Formula & Space group & Case & Functional & Remark & Defect formation energy with E$_F$ halfway between the VBM and CBM [eV] \\
\hline
monoclinic ordered CdSiAs$_{0.5}$P$_{1.5}$ & No. 5 & Na$_\text{i}$ defect, optimal growth conditions for forming the defect & ML-r2SCAN with HSE06 band edges & further charges may be stable & 1.53 \\
rhombohedral double perovskite Ba$_2$BiSbO$_6$ & - & N$_\text{O}$ defect, optimal growth conditions for forming the defect & ML-r2SCAN with HSE06 band edges & further charges may be stable & 2.79 \\
orthorhombic In$_4$Se$_9$ & No. 29 & F$_\text{Se}$ defect, optimal growth conditions for forming the defect & ML-r2SCAN+rVV10 with HSE06 band edges & further charges may be stable & 0.97 \\
GaAs & F-43m & Pb on As's site, in the growth that favours it most & ML-r2SCAN with HSE06 band edges & further charges may be stable & 1.32 \\
monoclinic Cu$_2$CdGeTe$_3$S & No. 8 & N$_\text{S}$ defect, optimal growth conditions for forming the defect & ML-r2SCAN+rVV10 with HSE06 band edges & further charges may be stable & 2.32 \\
triclinic Te$_3$SeO$_8$ & No. 2 & N$_\text{O}$ defect, optimal growth conditions for forming the defect & ML-r2SCAN+rVV10 with HSE06 band edges & further charges may be stable & 2.93 \\
orthorhombic KCu$_2$NbSe$_4$ & No. 40 & Mg$_\text{Cu}$ defect, optimal growth conditions for forming the defect & ML-r2SCAN+rVV10 with HSE06 band edges & further charges may be stable & 1.49 \\
orthorhombic CsSc$_3$O$_5$ & No. 38 & Sr$_\text{Cs}$ defect, optimal growth conditions for forming the defect & ML-r2SCAN with HSE06 band edges & further charges may be stable & -0.41 \\